YAuAl [Pnma]; ML-r²SCAN; room-temperature resistivity: 39.2 micro-ohm cm
Ra4ZrN4 [C2/m]; ML-HSE; predicted band-gap energy: 1.13 eV
Li4BiInO6 [P2/c]; ML-r²SCAN; m_e*: 0.55 m0
B4C [Cc], Be on B's site, in the growth that favours it most; ML-r2SCAN with HSE06 band edges (remark: further charges may be stable); defect formation energy at mid-gap: 0.62 eV
amorphous silicon titanium oxynitride (Ti/(Si+Ti) = 0.28, N/(N+O) = 0.37); an ML model of a learned potential; volumetric mass density: 2.97 g/cm3
Sc3Ti6N7 [Cmc21]; ML-r²SCAN; predicted band-gap energy: 0.00 eV
amorphous aluminum oxynitride (N/(N+O) = 0.28); ML-r²SCAN (remark: a learned potential made the glass); predicted band gap (tail states included): 3.04 eV
Y3GaSe6 [Cmc2_1]; ML-r2SCAN+rVV10; m_e*: 0.72 m0
BaMoO3(SO3) [P2_1/c]; ML-r²SCAN; static dielectric constant ε_0: 11.4
Al2Mo3O12 [Pbcn], N on O's site; ML-HSE (remark: further charges may be stable); trap level E_t − E_v (+1/0): 1.25 eV
InGa31O48 [R3]; ML-r²SCAN; m_h*: 5.5 m0
Ta(110)/single-layer TiS3 junction; ML-r2SCAN+rVV10 with HSE06 band edges (remark: this method failed a lab check); Schottky barrier height for electrons: -0.05 eV
Ag(100)/single-layer ZrS2 junction; ML-r2SCAN+rVV10; unrelaxed work of adhesion: 0.88 J/m²
TlVO3(0 1 0) surface [Pbcm], from the bulk band edges; ML-r²SCAN; ionization potential (IP): 7.12 eV
KTaO3/LaScO3 on Ba0.5Pb0.5TiO3(001); an ML model of a dielectric-dependent hybrid + SOC (remark: this method failed a lab check); valence band discontinuity ΔE_v (positive if higher in KTaO3): -0.17 eV
amorphous Si39Ga8S53; ML-r2SCAN+D3 (remark: a learned potential made the glass); per-atom formation energy: -0.43 eV/atom
hexagonal Hf2S(0001) with a cubic Na2Se(111) overlayer; ML-r2SCAN+rVV10 (remark: this method failed a lab check); ideal work of separation: 1.14 J/m²
BaRu2Sb2 [P4/nmm], point defect V_{Sb} (q = 0), Sb-rich limit; ML-r²SCAN; E_form: 2.80 eV
La2Rh2Ga [C2/c], point defect V_{La} (q = 0), La-rich limit; ML-r²SCAN; E_form: 2.68 eV
ScCuAl2 [Cmcm]; ML-r²SCAN; direction-averaged coefficient of linear thermal expansion (CLTE) at 300 K: 12.0 10⁻⁶/K
Cs4Ta7Te14 [P6_3/m]; ML-r²SCAN; shear modulus μ: 16.7 GPa
ordered Si0.75Ge2.25Mo3.75W1.25 [P6_3/m]; ML-r2SCAN, from the Fermi surface; mean plasma energy ħω_p: 2.64 eV
CsThSiSnP4 [P-1], O on P's site; ML-DD-RSH-CAM (remark: further charges may be stable); trap level E_t − E_v (+1/0): 1.34 eV
amorphous Ge34Se63S3; ML-r2SCAN+D3 (remark: a learned potential made the glass); per-atom formation energy: -0.18 eV/atom